Output of a DFT surrogate for known or invented materials (not calculations):

When TiO$_{2}$(112) (I4$_{1}$/amd) covered by BaMoO$_{3}$(111) is calculated with ML-r2SCAN+rVV10 with HSE06 band edges (remark: this method failed a lab check), the electron barrier height is 0.16 eV. When PbBrF(001) covered by PdCoO$_{2}$(01-12) is calculated with ML-r2SCAN+rVV10 with HSE06 band edges (remark: this method failed a lab check), the electron barrier height is 0.56 eV. We ran ML-r2SCAN+rVV10 with HSE06 band edges on Cr$_{2}$O$_{3}$(01-12) covered by W$_{2}$B(101) (remark: this method failed a lab check) and found that its electron barrier height is 1.71 eV. We ran ML-r2SCAN+rVV10 with HSE06 band edges on Im-3m Na(111) on P63mc BeO(11-20) (remark: this method failed a lab check) and found that its electron barrier height is 3.31 eV. We ran ML-r2SCAN+rVV10 with HSE06 band edges on MgSe(100) covered by CoGe$_{2}$(111) (remark: this method failed a lab check) and found that its electron barrier height is 0.98 eV. When TeO$_{2}$(101) covered by MnAl(001) is calculated with ML-r2SCAN+rVV10 with HSE06 band edges (remark: this method failed a lab check), the electron barrier height is 1.51 eV. When Ge$_{2}$Sb$_{2}$Te$_{5}$(0001) covered by YCu$_{5}$(0001) is calculated with ML-r2SCAN+rVV10 with HSE06 band edges (remark: this method failed a lab check), the electron barrier height is -0.05 eV. We ran ML-r2SCAN+rVV10 with HSE06 band edges on Fd-3m ScNi2(111) on F-43m BAs(110) (remark: this method failed a lab check) and found that its electron barrier height is 1.27 eV. We ran ML-r2SCAN+rVV10 with HSE06 band edges on LiTaO$_{3}$(11-20) covered by TbMg(100) (remark: this method failed a lab check; 4f levels left out) and found that its electron barrier height is 0.51 eV. We ran ML-r2SCAN+rVV10 with HSE06 band edges on P6/mmm YGa2(10-11) on P4/nmm PrOCl(001) (remark: this method failed a lab check; 4f levels left out) and found that its electron barrier height is 1.72 eV. We ran ML-r2SCAN+rVV10 with HSE06 band edges on Pbcn W2C(101) on I-42m Zr3GeO8(101) (remark: this method failed a lab check) and found that its electron barrier height is 1.64 eV. We ran ML-r2SCAN+rVV10 with HSE06 band edges on rhombohedral Al$_{2}$O$_{3}$(01-12) covered by FeNi(100), coincidence cell 2 (remark: this method failed a lab check) and found that its electron barrier height is 3.74 eV. We ran ML-r2SCAN+rVV10 with HSE06 band edges on Li$_{2}$O(111) covered by Cu(111), coincidence cell 2 (remark: this method failed a lab check) and found that its electron barrier height is 4.89 eV. When Gd$_{2}$O$_{3}$(110) covered by Pd$_{3}$Te$_{2}$(010) is calculated with ML-r2SCAN+rVV10 with HSE06 band edges (remark: this method failed a lab check; 4f levels left out), the electron barrier height is 2.60 eV. We ran ML-r2SCAN+rVV10 with HSE06 band edges on P-6m2 NbN(10-11) on Pa-3 SrN2O6(100) (remark: this method failed a lab check) and found that its electron barrier height is 0.98 eV. When Sc$_{2}$O$_{3}$(110) covered by bcc W(110) is calculated with ML-r2SCAN+rVV10 with HSE06 band edges (remark: this method failed a lab check), the electron barrier height is 1.60 eV. We ran ML-r2SCAN+rVV10 with HSE06 band edges on BAs(110) covered by LiGa(110) (remark: this method failed a lab check) and found that its electron barrier height is 1.34 eV. We ran ML-r2SCAN+rVV10 with HSE06 band edges on LaYO$_{3}$(110) covered by Fe(110) (remark: this method failed a lab check) and found that its electron barrier height is 2.69 eV. We ran ML-r2SCAN+rVV10 with HSE06 band edges on PrOBr(001) covered by ScPt(110) (remark: this method failed a lab check; 4f levels left out) and found that its electron barrier height is 1.18 eV. We ran ML-r2SCAN+rVV10 with HSE06 band edges on AgInSe$_{2}$(101) covered by YB$_{12}$(110), coincidence cell 2 (remark: this method failed a lab check) and found that its electron barrier height is -0.04 eV. When MgB$_{4}$(100) covered by VH$_{2}$(111) is calculated with ML-r2SCAN+rVV10 with HSE06 band edges (remark: this method failed a lab check), the electron barrier height is 1.12 eV. We ran ML-r2SCAN+rVV10 with HSE06 band edges on P213 PtAl(110) on R3c LiTaO3(11-20) (remark: this method failed a lab check) and found that its electron barrier height is 0.91 eV. We ran ML-r2SCAN+rVV10 with HSE06 band edges on Cmcm ScSi(001) on I-42m Cu2ZnGeS4(001) (remark: this method failed a lab check) and found that its electron barrier height is 0.58 eV. We ran ML-r2SCAN+rVV10 with HSE06 band edges on TeO$_{2}$(101) covered by Cu(110) (remark: this method failed a lab check) and found that its electron barrier height is 1.43 eV.